Surrogate-model predictions

## hexagonal La2O3 in P-3m1, Sn substituting for La paired with Si occupying one La site at nearest-neighbour distance
ML-estimated HSE06 results
binding energy (positive if they attract) (Si_La(+1) + Sn_La(+1) → Si_La–Sn_La(+2)): 0.32 eV

## ZrSiO4 in I41/amd, sodium substituting for zirconium paired with a Be_i interstitial
estimated HSE06 results
binding energy of the pair in charge state 0: 2.57 eV

## InGaZnO4 in P2/m, Zr substituting for Zn and the Sr-on-Zn substitution side by side, an ordered alloy
ML-estimated HSE06 results
complex binding energy, Sr_Zn(0) + Zr_Zn(+2) → Sr_Zn–Zr_Zn(+2): 0.14 eV

## monoclinic ZrO2, single Fe interstitial and substitutional Ga on the Zr site on neighbouring sites
ML-estimated HSE06 results
reaction energy gain for Ga_Zr(-1) + Fe_i(+1) → Ga_Zr–Fe_i(0): 0.82 eV

## monoclinic HfO2, C replacing a Hf atom paired with a Lu_Hf substitution
ML-predicted HSE06 results
binding energy at E_F = the host's own trapped hole's level: 0.77 eV

## beta-Si3N4, C on N's site next to C on Si's site
ML-HSE06 results
Fermi-level-dependent binding energy at the conduction band's bottom: -0.73 eV

## rock-salt MgO, Mn_Mg-F_i pair
estimated HSE06 results
binding energy of the pair in charge state 0: 1.03 eV

## rutile TiO2, complex of P on the Ti sublattice and Al occupying one Ti site at nearest-neighbour separation
surrogate HSE06 results
binding energy (Fermi level at mid-gap): 0.18 eV

## 4H-SiC, substitutional Te on the C sublattice beside Ga substituting for C
surrogate HSE06 results
binding energy (Fermi level at the conduction band's bottom): 0.21 eV

## cubic In2O3, Sn_In-Cl_i complex
ML-HSE06 results
charge-neutral pair binding energy: -0.45 eV

## Hf0.5Zr0.5O2 in hafnia's polar orthorhombic form, with Hf and Zr in alternate (001) planes, interstitial Li next to an O interstitial
ML-estimated HSE06 results
binding energy (Fermi level at mid-gap): 0.71 eV

## wurtzite GaN, Al on Ga's site next to Cl on N's site
ML-estimated HSE06 results
neutral binding energy: 0.15 eV

## silicon, Ag on Si's site next to interstitial Co
estimated HSE06 results
binding energy of the neutral pair: 1.4 eV

## beta-Ga2O3 in C2/m, Re on Ga's site next to interstitial Cu
ML-HSE06 results
binding energy (positive if they attract) (Fermi level at the host's own trapped hole's level): -3.23 eV

## rutile GeO$_{2}$ in P4$_{2}$/mnm, complex formed by vanadium in an interstitial position and Cl in an interstitial position
surrogate HSE06 hybrid DFT results
binding energy (positive if they attract) (Cl_i(+1) + vanadium_i(+2) → Cl_i–vanadium_i(+3)): -0.05 eV

## bixbyite Y2O3, beryllium substituting for yttrium next to indium in place of one yttrium atom
ML-HSE06 results
defect-pair binding energy for Be_Y(-1) + In_Y(-2) → Be_Y–In_Y(-3): 0.05 eV